Machine-learning estimates, not calculations

compound  method  remark  work of separation [J/m²]
HfTe2 (0001)/CsAu (110)  ML-predicted r2SCAN+rVV10  this method failed a lab check: work of separation  0.44
Ti2Se (100)/InP (110)  ML-predicted r2SCAN+rVV10  this method failed a lab check: work of separation  2.13
PtCoO2 (11-20)/Ba2ZnBi2 (011)  ML-predicted r2SCAN+rVV10  this method failed a lab check: work of separation  1.72
V5Si3 (101)/LuMg (111)  ML-predicted r2SCAN+rVV10  -  3.3
MoP2 (111)/TaP (001)  ML-predicted r2SCAN+rVV10  -  4.39
MgPd (111)/cubic ZnS (111)B  ML-predicted r2SCAN+rVV10  this method failed a lab check: work of separation  1.74
Pa-3 ZnSe2(110) on Fm-3m LiI(100)  ML-predicted r2SCAN+rVV10  -  0.26
PrMg (110)/WN (0001)  ML-predicted r2SCAN+rVV10  -  4.3